Compound	Symmetry	Method	Result
monoclinic B2 Co4 Fe1 Mn1	Cm, No. 8	ML-r2SCAN	average linear thermal expansion coefficient at 300 K 10 ppm/K
cubic Al1 Fe1 Ir1 Ti1	F4̄3m, No. 216	ML-r2SCAN, quasi-harmonic to first order	mean linear thermal expansion coefficient at 300 K from r2SCAN 7 ppm/K
NbVGa4	Cmcm	ML-r2SCAN, quasi-harmonic to first order	mean linear thermal expansion coefficient at 300 K from r2SCAN 12 ppm/K
rhombohedral Mg2 Rh3 Sn2	R3̄m, No. 166	ML-r2SCAN	average linear thermal expansion coefficient at 300 K 12 ppm/K
orthorhombic Ag1 Bi1 Rb1	Pnma, No. 62	ML-r2SCAN, quasi-harmonic to first order	mean linear thermal expansion coefficient at 300 K from r2SCAN 27 ppm/K
triclinic Fe4 O8 Ti1 Zn1	P1̄, No. 2	ML-r2SCAN+U	average linear thermal expansion coefficient at 300 K 7 ppm/K
SbAsSeS2	P21	ML-r2SCAN+rVV10, quasi-harmonic to first order	mean linear thermal expansion coefficient at 300 K from r2SCAN 16 ppm/K
Cs5SiBiAs2	P21/m	ML-r2SCAN	average linear thermal expansion coefficient at 300 K 29 ppm/K
monoclinic As1 In1 O6 Zn2	C2/c, No. 15	ML-r2SCAN, quasi-harmonic to first order	mean linear thermal expansion coefficient at 300 K from r2SCAN 6 ppm/K
monoclinic Co1 Ta5	C2/m, No. 12	ML-r2SCAN, quasi-harmonic to first order	mean linear thermal expansion coefficient at 300 K from r2SCAN 6 ppm/K
ZrIn12Cu7Sn4	P-4m2	ML-r2SCAN, quasi-harmonic to first order	mean linear thermal expansion coefficient at 300 K from r2SCAN 17 ppm/K
YGePo	P-3m1	ML-r2SCAN, quasi-harmonic to first order	mean linear thermal expansion coefficient at 300 K from r2SCAN 14 ppm/K
LiSbO2	P21	ML-r2SCAN	average linear thermal expansion coefficient at 300 K 17 ppm/K
BaTiBe2Si4Rh2	Fddd	ML-r2SCAN	average linear thermal expansion coefficient at 300 K 10 ppm/K
BaBi2O2F4	I4/mmm	ML-r2SCAN, quasi-harmonic to first order	mean linear thermal expansion coefficient at 300 K from r2SCAN 21 ppm/K
trigonal N2 O12 Si6 Sr3	P3̄, No. 147	ML-r2SCAN	average linear thermal expansion coefficient at 300 K 9 ppm/K